Estimated by a model fitted to DFT

We ran surrogate hybrid DFT (HSE06) on a complex of a copper interstitial and a titanium dopant on a hafnium site in o-hafnium(IV) oxide in #29 and found that its Eb (energy cost of separating the pair) for Ti_Hf[-] + Cu_i[0] ⇌ (Ti_Hf–Cu_i)[-] is 0.96 eV.
When a complex of a sodium interstitial and a molybdenum dopant on an aluminum site in B3 aluminium arsenide is calculated with ML-predicted hybrid DFT (HSE06) (remark: shallow levels aren't counted), the (0/+) defect level above the top of the valence band is 1.35 eV.
We ran ML-estimated DFT (r2SCAN) on W migration by the vacancy mechanism in SiC in F-43m (3C, on C's site, paired with a vacancy of C, charge +2) and found that its migration barrier is 4.87 eV.
When B on Al's site next to N on O's site in alpha-Al2O3 in R-3c is calculated with surrogate hybrid DFT (HSE06), the Eb (energy cost of separating the pair) for B_Al[+] + N_O[3+] ⇌ (B_Al–N_O)[4+] is 2.19 eV.
We ran estimated DFT (r2SCAN) on chromium diffusing interstitially in tin(IV) oxide (SnO2) in #136 (rutile, 4+ charge state) and found that its migration barrier is 1.27 eV.
When a complex of a nickel interstitial and a zinc dopant on a gallium site in alpha-gallium mononitride is calculated with ML-predicted hybrid DFT (HSE06), the Eb (energy cost of separating the pair) for EF at the CBM is 0.34 eV.
We ran surrogate hybrid DFT (HSE06) on a complex of a zinc dopant on a magnesium site and a beryllium dopant on a magnesium site in periclase (magnesium monoxide) and found that its Eb (energy cost of separating the pair) for Be_Mg[-] + Zn_Mg[0] ⇌ (Be_Mg–Zn_Mg)[-] is 0.4 eV.
When a complex of a sodium interstitial and a magnesium dopant on a silicon site in alpha-quartz silicon(IV) oxide is calculated with surrogate hybrid DFT (HSE06), the Eb (energy cost of separating the pair) for EF at the VBM is 0.1 eV.